Learned estimates of DFT results for possibly hypothetical materials

| Crystal | Space group | Method | OH adsorption energy (HSE06+D4) [eV] |
|---|---|---|---|
| (2 1 0) ErRhIn surface | Pnma | an ML model of the study of adsorption in HSE06+D4 (starting from r2SCAN's structures) | -1.53 |